Approximate values: calculated results with some random noise added.

Based on approximate r2SCAN meta-GGA, the energy relative to the main interface site (in place of Ga, in the interior of In0.25Ga0.75N) for B replacing Ga or In at the interface of In0.25Ga0.75N grown on GaN(0001) (2.85·10¹⁴ at./cm²) is estimated at about 0.03 eV.
With the approximate r2SCAN+rVV10 functional, the unrelaxed work of separation for monolayer MoSe2 on 1T-TaS2 works out to 0.52 J/m².
For the upper bound on the migration barrier (in all three dimensions) for In_i diffusion in ordered ferroelectric HZO (singly positive), the approximate r2SCAN meta-GGA value is about 2.03 eV.
For the C_N-In_Ga complex in alpha-gallium nitride, approximate HSE06 hybrid DFT gives the binding energy (positive if they attract) (between neutral defects) as 0.2 eV.
For the hole barrier from the lower sheet into the upper for a bilayer with PbI2 on top of Mo0.75W0.25S2 (remark: this method failed a lab check: barrier for holes), the approximate r2SCAN+rVV10 with HSE06 band edges value is 0.41 eV.
If you need the segregation energy at the deepest site for Ti in Ir at 450 K, approximate r2SCAN meta-GGA gives about -0.34 eV.
If you need the transition level below conduction band (+1/0) for the Y_Zr-Y_Zr complex in monoclinic zirconia (remark: the host may rearrange around Y_Zr–Y_Zr(+1)), approximate HSE06 hybrid DFT gives about 4.81 eV.
The predicted binding energy (positive if they attract) (between neutral defects) for the F_O-V_Ge complex in hexagonal germanium dioxide (remark: F_O–v_Ge can rearrange into a lower defect; v_Ge can rearrange into a lower defect), using approximate HSE06 hybrid DFT, is about 4.34 eV.
The approximate r2SCAN meta-GGA number for the partition energy (inside Al0.25Ga0.75As less inside GaAs) of Mg replacing Al or Ga at the interface of Al0.25Ga0.75As grown on GaAs(001) (1.56·10¹⁴ at./cm²) is 0.0 eV.
In this work, the valence offset (film less substrate) for R-3m Cs2O(0001) on Fm-3m Rb2PbCl6(111) at the approximate r2SCAN+rVV10 with HSE06 band edges level is 1.66 eV.
Method: approximate r2SCAN meta-GGA; property: segregation energy (from the interior of In0.5Al0.5As); structure: Mg in place of Al or In at the interface of In0.5Al0.5As on InP(001) (0.72×10¹⁴ per cm²); value: about -0.03 eV.
Q: What is the approximate HSE06 hybrid DFT binding energy (positive if they attract) (between neutral defects) for the Sc_Hf-Sn_Hf complex in monoclinic hafnium oxide (#14)? A: 0.00 eV.
Turning to Lu on Hf's site next to Mg on Hf's site in monoclinic HfO2 (P21/c), the approximate HSE06 hybrid DFT metastable transition level below conduction band (-2/-3) amounts to 4.03 eV.
Approximate HSE06 hybrid DFT puts the metastable transition level below conduction band (+1/0) for Ti on Si's site next to interstitial H in 4H-SiC (P63mc) at 0.71 eV.
Going by approximate r2SCAN meta-GGA, the binding energy (positive if they attract) (Al_Hf(0) + Mg_Hf(+1) → Al_Hf–Mg_Hf(+1)) for the Al_Hf-Mg_Hf complex in HfZrO4 (HZO) (#7, chemically ordered alloy) (remark: the host may rearrange around Al_Hf–Mg_Hf(+1); a lower state of Al_Hf–Mg_Hf(+1) may be missing; the host may rearrange around Mg_Hf(+1); a lower state of Mg_Hf(+1) may be missing) should be 0.76 eV.
For reference, the approximate r2SCAN meta-GGA metastable transition level above valence band (0/-1) for a Sn_Si center in β-silicon nitride (#176) is about 4.3 eV.
